These calculated values have been blurred a little, so none is exact.

Approximate r2SCAN (VASP, on a learned potential's structure, mesh ang: 32) per-defect segregation energy for a Σ5(310) grain boundary in Mo with O in hole 1: about -1.50 eV.
Within approximate r2SCAN (VASP, on a learned potential's structure, grain ang: 16, mesh ang: 32, relaxed ang: 10), the per-defect segregation energy for the Ru (10-11) GB decorated with O on the contracted substitutional site comes to -1.76 eV.
We consider a Σ9(221) iridium bicrystal with oxygen occupying grain-boundary interstice 1, for which the approximate r2SCAN (VASP, on a learned potential's structure, cutoff ev: 450, mesh ang: 32) per-defect segregation energy is about -1.0 eV.
With the approximate LDA (VASP, on a learned potential's structure, mesh ang: 32) functional, the per-defect segregation energy for the Mo Σ5(310) grain boundary with substitutional B at the tight site works out to about -3.85 eV.
The value we adopt for the approximate r2SCAN (VASP, on a learned potential's structure, cutoff ev: 450, mesh ang: 32) per-defect segregation energy of Cu Σ3(110) twist GB with S_i at site 1 is -0.70 eV.
Method: approximate r2SCAN (Ansatz, relaxing); property: per-defect segregation energy; structure: a Σ3(112) grain boundary in Mo with O in hole 1 and O in hole 2 and S for its tight atom, in a 2-fold cell; value: -1.15 eV.
The predicted per-defect segregation energy for a Σ7(123) grain boundary in Ir with P in hole 2 and C in hole 3, using approximate r2SCAN meta-GGA, is about -1.5 eV.
We consider a Σ3(112) grain boundary in Ir with P at interstitial site 1, for which the approximate r2SCAN meta-GGA per-defect segregation energy is -1.43 eV.
For reference, the approximate r2SCAN (Ansatz, on a learned potential's structure, grain ang: 14, mesh ang: 32, relaxed ang: 10) per-defect segregation energy for model 2 of the Σ5(310) boundary in copper doped with carbon at interstitial position 2 is -0.04 eV.
We report the approximate r2SCAN (Ansatz, relaxing) per-defect segregation energy for a Σ9(221) grain boundary in Cu with C in hole 1 and S for its roomy atom and its tight atom taken out as -0.80 eV.
In the approximate r2SCAN meta-GGA description of a Σ13(510) grain boundary in molybdenum with nitrogen segregated to interstitial site 1, the per-defect segregation energy is about -1.67 eV.
Approximate HSE06 (Ansatz, on a learned potential's structure, mesh ang: 24) per-defect segregation energy for a Σ5(310) GB in W with interstitial C at site 1: -2.82 eV.
Estimated per-defect segregation energy for a Σ5 twist (100) grain boundary in Cu with S in hole 1 and S for its tight atom (approximate r2SCAN meta-GGA): -0.44 eV.
We consider a Σ27(115) grain boundary in Ir with B in hole 1 and S for its roomy atom and Si for its tight atom, for which the approximate LDA (VASP, on a learned potential's structure, mesh ang: 32) per-defect segregation energy is about -1.86 eV.
The approximate r2SCAN meta-GGA value of the per-defect segregation energy for a Σ5(210) GB in Co with interstitial B at site 1 is about -2.2 eV.
The approximate r2SCAN (VASP, on a learned potential's structure, cutoff ev: 450, mesh ang: 32, semicore: True) data give the per-defect segregation energy for the Mo Σ27(552) GB with S segregated to the small-volume substitutional site as about -2.2 eV.
